{"formula": "Ga2 Se2 Te2 Zn1", "sg": "R-3m", "case": "Zn-site Al (AlZn)", "xc": "ML-r2SCAN+rVV10 with HSE06 band edges", "remark": "further charges may be stable", "transition level above valence band (+1/0) [eV]": 1.20}